- lithium zinc arsenide (LiZnAs) in No. 216: ML-r²SCAN max. thickness-shear k² 5.5 %
- PaRbAs2O6 in No. 148, at 300 K: ML-r²SCAN cutoff frequency for 50% of the phonon heat transport 44.2 cm-1